Predictions of a model fitted to DFT for real and hypothetical materials.

ML-r2SCAN+rVV10 predicts that Fm-3m Au(110) on Pbam Ca2SnO4(010) has an interface dipole of 0.9 eV.
ML-r2SCAN meta-GGA gives monoclinic BaCu2O3 (C2/c, monoclinic) a magnetisation of 0.00 T.
ML-r2SCAN meta-GGA gives hexagonal Ce3AgSiS7 (P63, hexagonal) (at a temperature of 300 K) a heat capacity weighted anharmonic linewidth percent of frequency of 2.0.
ML-r2SCAN meta-GGA gives monoclinic CsC8Bi3 (P21/m, monoclinic) a vibrational free energy (100 K) of 93 meV/atom.
ML-r2SCAN meta-GGA predicts that ZrMgRh2 (Fm-3m) has an interband ε2 (1.5 eV) of 21.
ML-r2SCAN meta-GGA predicts that a (001)-oriented surface of orthorhombic KLiHfO3 (Cmcm, orthorhombic) has an estimated gap at face of 3.8 eV.
ML-r2SCAN+U and HSE06 gives Ba2CuWO6 (Cmc21) a largest longitudinal g of 33 mV m/N.
ML-r2SCAN+rVV10 gives HgSnSe (P63/mmc) a plasmonic quality −ε1/ε2 at 633 nm of 0.0.